According to ML-r²SCAN, Ba3PtSb3Ge2 [P21/m] has a unscreened plasma energy of free electrons of 2.32 eV. At the ML-r²SCAN level, Be3CaO4 [Cccm] shows an elastic constant (C33) of 287 GPa. At the ML-r2SCAN+U shifted to the HSE06 gap level, Zn₂CrF₆ [P2₁/c] shows a refractive index at long wavelengths of 1.517. At the ML-r²SCAN level, Mg3RuRh2Ca3 [P-62m] shows an interband ε2 (0.75 eV) of 46.7. According to ML-r²SCAN, Ag₈In₂Bi [P1̄] has a resistivity times mean free path along best axis of 14.1 ×10⁻¹⁶ Ω m². At the ML-r²SCAN level, Y₃Ca₅ [Cmmm] shows a permittivity at 633 nm (ε2) of 9.2. At the ML-r²SCAN level, BaTi₂Au₂ [I4/mmm] shows a reflectance (450 nm) of 46.0 %. At the ML-r2SCAN+U shifted to the HSE06 gap level, CaNi₃(P₂O₇)₂ [Cmc2₁] shows a birefringence at 589 nm of 0.0159.